Learned estimates of DFT results for known or invented materials (not calculations).

At the ML-r²SCAN+rVV10 level, a Mg2SnSiN4(001) slab [C2, monoclinic] shows an ionization energy of 4.58 eV. According to ML-DFT (r2SCAN), a RhGeSbO6(11-22) slab [P-31c, trigonal] has an ionization energy of 6.24 eV. At the ML-r²SCAN+rVV10 level, an AgScGeS3(010) slab [Pnma, orthorhombic] shows an ionization energy of 5.48 eV. According to ML-DFT (r2SCAN), a Mn6TeO12(01-12) slab [R-3, rhombohedral] has an ionization energy of 5.69 eV.